At the ML-DFT-r2SCAN level, amorphous Ta88Ba12 oxide (remark: a learned potential made the glass) shows a static dielectric constant of 19.
According to ML-r2SCAN+rVV10, Li3N(11-20) grown on BiOCl(001), fit 2 (remark: this method failed a lab check) has a work of separation of 0.5 J/m^2.
According to ML-DFT-r2SCAN, crystalline Zr3WC4 on amorphous HfO2 (remark: a learned potential made the glass) has a W_sep (unrelaxed) of 1.8 J/m^2.
At the ML-r2SCAN+rVV10 level, glassy Si14.3Ti7.8Ge7.5B4.4O65.9 (remark: a learned potential made the glass) shows a formation energy of -2.7 eV per atom.
According to ML-r2SCAN with HSE06 band edges, oxygen-site carbon in CuMgPdO4 (Imma, orthorhombic) (remark: further charges may be stable) has an E(-1/0) - E_VBM of 1.7 eV.
At the ML-r2SCAN+rVV10 with HSE06 band edges level, copper-site cobalt in RbGd2CuSeS3 (Cmcm, orthorhombic) (in the growth that favours it most) (remark: further charges may be stable) shows a defect formation energy E^f for a mid-gap Fermi level of 0.4 eV.
At the ML-DFT-PBEsol level, ScTi8RhN8 (R-3m, rhombohedral) shows a bulk modulus K of 272 GPa.
At the ML-r2SCAN+rVV10 level, the (11-20) surface of La2PdPtSb2 (P3m1) shows a vacuum work function of 3.6 eV.
According to ML-PBEsol + spin-orbit coupling, Zr2ScAl3Co3 (Cm, monoclinic) has a resistivity ρ at 300 K of 93 μΩ cm.
At the ML-r2SCAN with HSE06 band edges level, oxygen-site chlorine in NdMoO4Br (P-1, triclinic) (in the growth that favours it most) (remark: further charges may be stable) shows a defect formation energy E^f for a mid-gap Fermi level of 1.6 eV.
According to ML-DFT-r2SCAN, the Ta(Hf) alloy at 750 K has a ΔG_seg at grain boundaries of -0.4 eV.
According to ML-r2SCAN+U, the (11-1) surface of CuNi2(AsO4)2 (P21/c) (from the bulk band edges) has an IP of 7.4 eV.
At the ML-r2SCAN+rVV10 with HSE06 band edges level, GeS monolayer on a NiSi2(111) electrode (remark: this method failed a lab check) shows an electron Schottky barrier of 1.1 eV.
According to ML-r2SCAN with hybrid band edges, Nb0.5Zr0.5O1.37N0.59 on 4H-SiC (remark: a learned potential made the glass; this method failed a lab check) has a CBO (barrier for electrons) of -0.8 eV.
At the ML-DFT-r2SCAN level, FrPO3 (P21/c, monoclinic) shows a modulus of rigidity (G) of 10 GPa.
At the ML-r2SCAN+U level, ZnTi2O4 (P1, triclinic) shows a modulus of rigidity (G) of 57 GPa.
According to ML-DFT-r2SCAN, Ta12GeW3C10 (P-1, triclinic) has a predicted energy band gap of 0.0 eV.
According to ML-DFT-r2SCAN, Ra4GeO6 (R-3c, rhombohedral) (at 300 K) has a κL (isotopically pure) of 1.7 W/m-K.
According to ML-DFT-r2SCAN, the (013) surface of Ba4HfGa3Sn4 (Pmm2) has a vacuum work function of 3.3 eV.
At the ML-DFT-r2SCAN level, the (203) facet of BaCaF (P4/nmm, tetragonal) shows a vacuum work function of 2.4 eV.
According to ML-r2SCAN+rVV10, glassy Si27Zr6.9B4.6O34.4N27 (remark: a learned potential made the glass) has a formation energy of -2.1 eV per atom.
At the ML-DFT-r2SCAN level, a pair of Pr_Yb and Yb_Pr antisite defects in PrYb3S6 (P21/m, monoclinic) (charge: 0) shows a site-exchange energy for two neighboring atoms of 0.3 eV.
According to ML-DFT-r2SCAN, Ca2PbSi6O12N2 (P-3) (at 300 K) has a κL (isotopically pure) of 2.2 W/m-K.
According to ML-r2SCAN+rVV10, MgAs4(100) grown on YScO3(001) (remark: this method failed a lab check) has a work of separation of 0.9 J/m^2.